Estimated by a model fitted to DFT

ML-HSE06 gives B on Zr's site next to Cl on O's site in monoclinic ZrO2 a fixed-charge binding energy (q = -1) of 2.06 eV. surrogate HSE06 predicts that a complex of substitutional Na on the Ga sublattice and an extra, interstitial Li atom in zinc-blende GaAs has an association energy for Na_Ga(-1) + Li_i(+1) → Na_Ga–Li_i(0) of 0.6 eV. ML-estimated HSE06 predicts that a single Ti atom replacing La immediately neighbouring N at a site normally held by O in hexagonal La2O3 (P-3m1) has a fixed-charge binding energy (q = +3) of 0.74 eV. ML-estimated HSE06 gives La at a site normally held by Al as a nearest neighbour of the As_Al substitutional defect in α-Al2O3 (remark: shallow levels aren't counted) an energy of the +2/0 transition above the valence band top of 3.89 eV. ML-estimated HSE06 predicts that the 1NN complex of S substituting for Ge with P substituting for Ge in zinc-blende SiGe (an ordered alloy) has a binding energy (Fermi level at the valence band's top) of -0.57 eV. surrogate HSE06 predicts that As at an O site paired with Ca on the Cu site in Cu2O (Pn-3m) has a binding energy associated with As_O(+1) + Ca_Cu(+1) → As_O–Ca_Cu(+2) of 0.01 eV. estimated HSE06 gives Zr on the Si sublattice in the first coordination shell of a single O vacancy in sinoite (Si2N2O) an equilibrium binding energy at the valence band's top of 1.41 eV. ML-r2SCAN gives vacancy-mediated sulfur diffusion in SiC (F-43m) (3C, on C's site, paired with a vacancy of C, charge 0) a hopping barrier for long-range diffusion of 4.25 eV. ML-estimated HSE06 gives the nearest-neighbour configuration of one Au atom in place of a host Si atom and Zn occupying one Si site in silicon a binding energy in the neutral charge state of 1.68 eV. ML-predicted HSE06 predicts that Y at a site normally held by Al as a nearest neighbour of Si substituting for N in wurtzite AlN (P63mc) (remark: shallow levels aren't counted) has a ε(0/-1) − E_V of 2.83 eV. estimated HSE06 gives Ti on the Mg sublattice immediately neighbouring C at a site normally held by Mg in rock-salt MgO (remark: shallow levels aren't counted) a E(-1/-2) − E_VBM of 5.47 eV. ML-predicted HSE06 predicts that a single Na interstitial next to an interstitial Cu atom in rhombohedral LaAlO3 has a binding energy (positive if they attract) (Cu_i(+3) + Na_i(+1) → Cu_i–Na_i(+4)) of -0.23 eV. ML-predicted HSE06 gives the Sb-on-B substitution and a single Be atom replacing B on neighbouring sites in hexagonal BN an energy lowering upon pairing, Be_B(-1) + Sb_B(0) → Be_B–Sb_B(-1) of 0.38 eV. surrogate HSE06 gives Re on Hf's site next to Sc on Hf's site in polar orthorhombic HfO2 a pair binding energy (Re_Hf(-4) + Sc_Hf(-1) → Re_Hf–Sc_Hf(-5)) of -0.45 eV. ML-HSE06 predicts that the nearest-neighbour configuration of the Sb_Hf substitutional defect and an extra Ni atom between lattice sites in hafnon (HfSiO4) (remark: shallow levels aren't counted) has a +2/+1 level, VBM-referenced of 2.65 eV. estimated HSE06 gives one Mo atom in place of a host In atom and a single Mo atom replacing In on neighbouring sites in cubic In2O3 (remark: shallow levels aren't counted) a +4/+3 level relative to the VBM of 1.59 eV. ML-HSE06 predicts that a nearest-neighbor pair of I at a N site and F substituting for N in wurtzite GaN (remark: shallow levels aren't counted) has a ε(+2/0) above the valence band maximum of 2.9 eV. surrogate HSE06 gives In in interstitial configuration [+3] in wurtzite ZnO a rate-limiting migration barrier of 1.13 eV. ML-predicted HSE06 gives Be on B's site next to La on B's site in zinc-blende BAs (remark: shallow levels aren't counted) a transition level above valence band (0/-1) of 0.31 eV. estimated r2SCAN gives interstitial Ge [+4] in zinc-blende ZnTe a migration barrier of 1.29 eV. ML-estimated HSE06 predicts that the I_O-Cl_i complex in wurtzite BeO (P63mc) has a complex binding energy for total charge +2 of -0.12 eV. ML-predicted HSE06 predicts that a nearest-neighbor pair of a F interstitial and interstitial F in zinc-blende InP has a E_B (neutral) of 1.29 eV. ML-predicted HSE06 predicts that Bi on Ge's site next to interstitial Cr in diamond-cubic Ge (Fd-3m) (remark: shallow levels aren't counted) has a position of the +1/0 level above the VBM of 0.74 eV. ML-estimated HSE06 predicts that an extra Ga atom between lattice sites paired with an interstitial Ga atom at nearest-neighbour distance in monoclinic Ga2O3 has a binding energy in the neutral charge state of 0.69 eV.